These calculated values have been blurred a little, so none is exact.

The predicted trap level E_t − E_v (-3/-4) for the vacancy-gallium pair (V_Si–Ga_Si) in 4H-SiC (remark: Ga_Si–v_Si(-4) may not be converged; Ga_Si–v_Si can rearrange into a lower defect), using approximate HSE06, is 2.90 eV.
The trap level E_t − E_v (+2/+1) that approximate PBE0 assigns to F on O's site next to F on O's site in monoclinic ZrO2 (P21/c) is 4.87 eV.
In this work, the trap level E_t − E_v (+2/+1) for the nitrogen-fluorine pair (N_O–F_O) in bixbyite In2O3 at the approximate HSE06 level is about 1.68 eV.
Note on the nitrogen-nitrogen pair (N_O–N_O) in ordered Hf0.5Zr0.5O2 (Pc, #7, an ordered alloy): trap level E_t − E_v (+3/+2) with approximate HSE06 is about 1.78 eV.
We report the approximate PBE0 trap level E_t − E_v (+1/-1) for the hafnium-aluminum pair (Hf_La–Al_La) in hexagonal La2O3 (P-3m1, #164) as about 5.28 eV.
[approximate HSE06] The trap level E_t − E_v (+1/0) for Mg on Al's site next to Zr on Al's site in alpha-Al2O3 (R-3c) is 0.2 eV.
Evaluating the trap level E_t − E_v (-2/-4) for Ba on Hf's site next to Mg on Hf's site in monoclinic HfO2 (P21/c) (remark: the host may rearrange around Ba_Hf–Mg_Hf(-2)) with approximate PBE0 gives about 2.95 eV.
With approximate r2SCAN, the trap level E_t − E_v (+4/+2) for In on Ga's site next to S on O's site in β-Ga2O3 (C2/m) (remark: In_Ga–S_O(+4) may not be converged) is about -0.5 eV.
